# A fitted model's guesses for real and hypothetical materials (not calculations)

Calculations on MgTe/AlSb on CdTe(001) with ML-HSE06 + spin-orbit coupling (remark: this method failed a lab check) yield a hole barrier from the first layer into the second of -1.32 eV.
Calculations on the junction between Al₀.₉₃₇₅Ga₀.₀₆₂₅As₀.₃₁₂₅P₀.₂₅Sb₀.₄₃₇₅ and Ge, strained to GaAs (110) with ML-HSE06 + spin-orbit coupling (remark: this method failed a lab check) yield a hole barrier from the first layer into the second of -0.60 eV.
With ML-HSE06 + spin-orbit coupling, we obtain for the junction between Hg₀.₁₂₅Zn₀.₆₈₇₅Cd₀.₁₈₇₅S₀.₃₁₂₅Se₀.₆₈₇₅ and AlₓGa₁₋ₓAs (x = 0.25), strained to Ge (110) (remark: this method failed a lab check) a hole barrier from the first layer into the second of -0.76 eV.
With ML-HSE06 + spin-orbit coupling, we obtain for the junction between InₓGa₁₋ₓN (x = 0.1875) and AlₓGa₁₋ₓN (x = 0.125), strained to GaN (0001) (remark: this method failed a lab check) a hole barrier from the first layer into the second of 0.33 eV.
With ML-HSE06 + spin-orbit coupling, we obtain for the junction between In₀.₁₂₅Ga₀.₈₇₅As₀.₁₂₅Sb₀.₈₇₅ and In₀.₈₇₅Ga₀.₁₂₅As₀.₆₈₇₅P₀.₃₁₂₅, strained to Al₀.₆₈₇₅Ga₀.₃₁₂₅Sb (110) (remark: this method failed a lab check) a hole barrier from the first layer into the second of 0.57 eV.
With ML-HSE06 + spin-orbit coupling, we obtain for the junction between AlₓGa₁₋ₓSb (x = 0.5625) and InAs₀.₆₈₇₅P₀.₀₆₂₅Sb₀.₂₅, strained to GaAs (110) (remark: this method failed a lab check) a hole barrier from the first layer into the second of 0.18 eV.
With ML-HSE06 + spin-orbit coupling, we obtain for the junction between In₀.₃₁₂₅Ga₀.₆₈₇₅As₀.₇₅Sb₀.₂₅ and InₓAl₁₋ₓP (x = 0.6875), strained to AlSb (001) (remark: this method failed a lab check) a hole barrier from the first layer into the second of 0.60 eV.
Calculations on the junction between Zn₀.₈₇₅Cd₀.₁₂₅S₀.₃₁₂₅Se₀.₆₈₇₅ and AlAs, strained to GaAs (001) with ML-HSE06 + spin-orbit coupling (remark: this method failed a lab check) yield a hole barrier from the first layer into the second of -0.59 eV.
Calculations on the junction between ZnSe₁₋ₓTeₓ (x = 0.5625) and ZnSe, strained to ZnSe (001) with ML-HSE06 + spin-orbit coupling (remark: this method failed a lab check) yield a hole barrier from the first layer into the second of 0.86 eV.
Calculations on the junction between Si₁₋ₓGeₓ (x = 0.875) and GaAs, strained to Ge (001) with ML-HSE06 + spin-orbit coupling (remark: this method failed a lab check) yield a hole barrier from the first layer into the second of 0.46 eV.
With ML-HSE06 + spin-orbit coupling, we obtain for Si0.25Ge0.75/Si0.375Ge0.625 on Si0.03Ge0.97(001) (remark: this method failed a lab check) a hole barrier from the first layer into the second of 0.07 eV.
Calculations on the junction between AlₓGa₁₋ₓN (x = 0.1875) and In₀.₀₆₂₅Al₀.₆₂₅Ga₀.₃₁₂₅N, strained to GaN (101̄0) with ML-HSE06 + spin-orbit coupling (remark: this method failed a lab check) yield a hole barrier from the first layer into the second of 0.20 eV.